Machine-learning estimates, not calculations

Within estimated r²SCAN+rVV10, cubic GaAs(110) grown on cubic CsPbBr3(110) is found to have a work of separation of 0.44 J m⁻².
Within estimated r²SCAN+rVV10, Cmcm NbB(001) on Cmc21 WP2(021) is found to have a work of separation of 3.11 J m⁻².